Within ML-DFT-PBEsol, NiPd2CuMg4 in P4/mmm is found to have an incompressibility of 104 GPa.
Within ML-r2SCAN with hybrid band edges, amorphous Ti0.8Al0.2O1.16N0.5 on GaN (remark: a learned potential made the glass; this method failed a lab check) is found to have a conduction band offset (Ti0.8Al0.2O1.16N0.5 minus GaN) of 0.26 eV.
Within ML-DFT (r2SCAN), Pb solute in Ru at 450 K is found to have an intergranular segregation free energy of -1.03 eV.
The (131) surface of Zr5MoN6 in C2/m was studied in ML-DFT (r2SCAN), where its surface energy equals 1.45 J/m2.